Estimates, from a fitted model

Columns: ML-estimated thermal conductivity k [W/(m K)]; ML-estimated heat of formation [eV/atom]; ML-estimated bulk modulus [GPa]; ML-estimated highest phonon frequency [cm⁻¹]; ML-estimated melting point T_m [kelvins]
Rb3BiTe3 [R3m, rhombohedral] is 0.49 -0.89 12.1 147 920
Mn0.97Fe0.004Ti0.016Mg0.005CO3 is 4.4 -1.85 111 1445 1300
Ca2IrS4 [I41/acd, tetragonal] is 2.1 -1.44 74 390 1600
Mn3Si2O6 is 3.1 -2.55 117 972 1600
Ga0.49In0.51As [F-43m] is 11 -0.33 65 252 1200
Cd0.97Ni0.03Te is 2.8 -0.48 41.0 161 1200
NiSn2S4 is 1.6 -0.51 40.7 342 980
Ca3Sn2F10 is 1.6 -3.44 56 431 1100